Surrogate-model predictions

According to surrogate DFT-HSE06, the Zr-Fe pair (ZrHf–FeHf) in monoclinic HfO2 has a binding energy (positive if they attract) (between neutral defects) of 0.03 eV.
At the ML-predicted DFT-HSE06 level, the vacancy-Ga pair (VF–GaCa) in fluorite CaF2 shows a binding energy (positive if they attract) (between neutral defects) of 2.15 eV.
According to ML-DFT-r2SCAN, Pt_{i} diffusion in rutile GeO2 (charge state +2) has a migration barrier of 1.21 eV.
According to ML-estimated DFT-HSE06, Sn migration by the interstitial mechanism in In2O3 in Ia-3 (bixbyite, charge 0) has a migration barrier of 1.21 eV.
According to ML-predicted DFT-HSE06, vanadium (V, which isn't a vacancy) on Si's site next to interstitial Ni in diamond cubic Si in Fd-3m has a binding energy (positive if they attract) (vanadium_Si(+1) + Ni_i(0) → vanadium_Si–Ni_i(+1)) of 0.26 eV.
According to surrogate DFT-r2SCAN, He_{i} diffusion in rock-salt TiN has a migration barrier of 0.68 eV.
According to ML-predicted DFT-HSE06, the K-Si pair (K_{i}–Si_{S}) in 2H-MoS2 has a binding energy (positive if they attract) (Si_S(-2) + K_i(+1) → Si_S–K_i(-1)) of 0.98 eV.
At the ML-estimated DFT-HSE06 level, the Na-In pair (NaZr–InZr) in monoclinic ZrO2 shows a binding energy (positive if they attract) (between neutral defects) of 1.4 eV.
According to surrogate DFT-HSE06, the Li-Sc pair (Li_{i}–Sc_{Al}) in wurtzite AlN in P6_3mc has a binding energy (positive if they attract) (Sc_Al(0) + Li_i(-1) → Sc_Al–Li_i(-1)) of 0.85 eV.
At the ML-predicted DFT-HSE06 level, the vacancy-Ga pair (VB–GaB) in c-BN (remark: shallow levels aren't counted) shows a transition level below conduction band (0/-1) of 3.81 eV.
According to surrogate DFT-HSE06, the Y-C pair (YGa–CO) in beta-Ga2O3 has a binding energy (positive if they attract) (between neutral defects) of -0.67 eV.
At the surrogate DFT-HSE06 level, the vacancy-Hf pair (VO–HfTi) in rutile TiO2 in P4_2/mnm shows a binding energy (positive if they attract) (between neutral defects) of -0.27 eV.
According to ML-DFT-HSE06, the N-As pair (N_{i}–As_{Si}) in α-quartz SiO2 has a binding energy (positive if they attract) (As_Si(+1) + N_i(-1) → As_Si–N_i(0)) of 2.57 eV.
According to ML-predicted DFT-HSE06, the La-Bi pair (LaSi–BiC) in 4H-SiC (remark: shallow levels aren't counted) has a transition level above valence band (0/-2) of 3.02 eV.
At the ML-estimated DFT-HSE06 level, the Te-Li pair (TeN–LiGa) in α-GaN (remark: shallow levels aren't counted) shows a transition level below conduction band (+2/+1) of 2.35 eV.
At the estimated DFT-HSE06 level, a pair made of vanadium in an interstitial position and substitutional Zn in C in Fd-3m (remark: shallow levels aren't counted) shows a transition level below conduction band (+2/+1) of 5 eV.